Estimates for ideal, clean interfaces

Q: What does ML-estimated r2SCAN+rVV10 give for a La(001) coating on polar orthorhombic hafnia-structured HfO₂(100) (remark: this method failed a lab check: a work of adhesion's change between two substrates)?
A: The interface separation energy is 1.83 J m-2.

Task: estimate the ML-estimated r2SCAN+rVV10 result for the TiC(100)/YNiSb(110) interface (remark: this method failed a lab check: work of separation).
Answer: work of separation per unit area 1.93 J m-2

Task: estimate the ML-estimated r2SCAN+rVV10 result for the Ni₃Ge(110)/HfO₂(010) [Pbca] interface (remark: this method failed a lab check: work of separation).
Answer: work of separation per unit area 2.02 J m-2

Q: What does ML-estimated r2SCAN+rVV10 give for Fm-3m ZrN(100) on Fd-3m YPt2(111)?
A: The work of separation per unit area is 2.63 J m-2.

Q: What does ML-estimated r2SCAN+rVV10 give for the cubic GeTe(110)/PbClF(001) interface?
A: The work of separation per unit area is 0.35 J m-2.

Task: estimate the ML-estimated r2SCAN+rVV10 result for the AlB2-type YSi₂(112̄0)/W₅Si₃(100) interface.
Answer: work of separation per unit area 2.22 J m-2

Task: estimate the ML-estimated r2SCAN+rVV10 result for the NdHg(111)/PbO(100) interface (remark: this method failed a lab check: work of separation).
Answer: work of separation per unit area 0.89 J m-2

Q: What does ML-estimated r2SCAN+rVV10 give for the PtS(101)/Ag₂O₃(010) interface?
A: The work of separation per unit area is 2.19 J m-2.